{"formula": "BLiS4Si", "sg": "I-4", "case": "at 300 K", "xc": "ML-r2SCAN", "off-diagonal contribution to lattice thermal conductivity in percent": 1.2}
{"formula": "KNaLaTaO5", "sg": "P4/nmm", "case": "at 300 K", "xc": "ML-r2SCAN", "off-diagonal contribution to lattice thermal conductivity in percent": 12.6}
{"formula": "Sr2La3Sb3O14", "sg": "R-3m", "case": "at 300 K", "xc": "ML-r2SCAN", "off-diagonal contribution to lattice thermal conductivity in percent": 16.0}
{"formula": "BrOY", "sg": "P4/nmm", "case": "at 300 K", "xc": "ML-r2SCAN+rVV10", "off-diagonal contribution to lattice thermal conductivity in percent": 1.9}
{"formula": "O5SrTi2", "sg": "Pnma", "case": "at 300 K", "xc": "ML-r2SCAN", "off-diagonal contribution to lattice thermal conductivity in percent": 12.9}
{"formula": "Sr2Cu(PO4)2", "sg": "C2/m", "case": "at 300 K", "xc": "ML-r2SCAN", "off-diagonal contribution to lattice thermal conductivity in percent": 8.8}
{"formula": "BeH9NaPr2", "sg": "R-3m", "case": "at 300 K", "xc": "ML-r2SCAN", "off-diagonal contribution to lattice thermal conductivity in percent": 7.6}
{"formula": "Mg4O28Sb3Ta3Y6", "sg": "P2_1", "case": "at 300 K", "xc": "ML-r2SCAN", "off-diagonal contribution to lattice thermal conductivity in percent": 26.9}
{"formula": "O6SbTmZn2", "sg": "R3", "case": "at 300 K", "xc": "ML-r2SCAN", "off-diagonal contribution to lattice thermal conductivity in percent": 11.4}
{"formula": "Sr2ZrO4", "sg": "P42/ncm", "case": "at 300 K", "xc": "ML-r2SCAN", "off-diagonal contribution to lattice thermal conductivity in percent": 35.1}
{"formula": "Ag2In2OTe3", "sg": "C2", "case": "at 300 K", "xc": "ML-r2SCAN+rVV10", "off-diagonal contribution to lattice thermal conductivity in percent": 17.0}
{"formula": "Cl6Cs2Ge", "sg": "Fm-3m", "case": "at 300 K", "xc": "ML-r2SCAN+rVV10", "off-diagonal contribution to lattice thermal conductivity in percent": 10.7}
{"formula": "ordered CaHf0.5Zr0.5O3", "sg": "P2_1/c", "case": "at 300 K", "xc": "ML-r2SCAN", "off-diagonal contribution to lattice thermal conductivity in percent": 13.6}
{"formula": "La2Te3", "sg": "Pnma", "case": "at 300 K", "xc": "ML-r2SCAN", "off-diagonal contribution to lattice thermal conductivity in percent": 8.5}
{"formula": "Na2O7W2", "sg": "Imma", "case": "at 300 K", "xc": "ML-r2SCAN", "off-diagonal contribution to lattice thermal conductivity in percent": 30.1}
{"formula": "BiLa3O6", "sg": "P-1", "case": "at 300 K", "xc": "ML-r2SCAN", "off-diagonal contribution to lattice thermal conductivity in percent": 23.7}